# Approximate values from a learned model for known or invented materials

CuIn3Se5 [P21] / ML-r²SCAN+rVV10 / direction-averaged phonon thermal conductivity of the isotopically pure crystal at room temperature from the Boltzmann transport equation with r2SCAN 2.6 W/(m·K)
ZnSi2O5 [P-3m1], at 300 K / ML-DFT-r2SCAN / lattice thermal conductivity κ$_{pure}$ of isotopically pure material 5 W/(m·K)
CrAsSe$_{3}$ [Pnma], at 300 K / ML-r²SCAN+rVV10 / lattice thermal conductivity κ$_{pure}$ of isotopically pure material 3 W/(m·K)
Zn5Se4S [P3m1], at 300 K / ML-r²SCAN+rVV10 / lattice thermal conductivity κ$_{pure}$ of isotopically pure material 15 W/(m·K)
Mg2Si5O12 [Ima2], at 300 K / ML-DFT-r2SCAN / lattice thermal conductivity κ$_{pure}$ of isotopically pure material 3.0 W/(m·K)
MnMg$_{2}$GeS$_{4}$ [Cm], at 300 K / ML-DFT-r2SCAN / lattice thermal conductivity κ$_{pure}$ of isotopically pure material 4 W/(m·K)
FeMoO4 [#61], T/K = 300 / ML-r²SCAN+rVV10 / lattice thermal conductivity κ$_{pure}$ of isotopically pure material 3 W/(m·K)
V$_{2}$BiBRu$_{2}$O$_{10}$ [P$\bar{3}$], at 300 K / ML-r²SCAN+rVV10 / lattice thermal conductivity κ$_{pure}$ of isotopically pure material 8 W/(m·K)
BiNiY [F$\bar{4}$3m], at 300 K / ML-DFT-r2SCAN / lattice thermal conductivity κ$_{pure}$ of isotopically pure material 9 W/(m·K)
ZnBe4S4Se [R3m], temperature: 300 / ML-DFT-r2SCAN / direction-averaged phonon thermal conductivity of the isotopically pure crystal at room temperature from the Boltzmann transport equation with r2SCAN 38 W/(m·K)
CdAlFrAs$_{8}$ [C2/m] / ML-r²SCAN+rVV10 / direction-averaged phonon thermal conductivity of the isotopically pure crystal at room temperature from the Boltzmann transport equation with r2SCAN 1.2 W/(m·K)
Mg3Os2O8 [C2/m], temperature: 300 / ML-DFT-r2SCAN / direction-averaged phonon thermal conductivity of the isotopically pure crystal at room temperature from the Boltzmann transport equation with r2SCAN 12 W/(m·K)
CdHgMg$_{2}$Y$_{2}$Na$_{6}$O$_{12}$ [P2], temperature: 300 / ML-DFT-r2SCAN / direction-averaged phonon thermal conductivity of the isotopically pure crystal at room temperature from the Boltzmann transport equation with r2SCAN 2.7 W/(m·K)
Ga$_{2}$ZnS$_{4}$ [I$\bar{4}$] / ML-DFT-r2SCAN / direction-averaged phonon thermal conductivity of the isotopically pure crystal at room temperature from the Boltzmann transport equation with r2SCAN 15 W/(m·K)
Sn$_{2}$PbS$_{5}$ [Cmcm], at 300 K / ML-DFT-r2SCAN / lattice thermal conductivity κ$_{pure}$ of isotopically pure material 1.2 W/(m·K)
Al$_{3}$O$_{5}$H [Cmmm], at 300 K / ML-DFT-r2SCAN / lattice thermal conductivity κ$_{pure}$ of isotopically pure material 23 W/(m·K)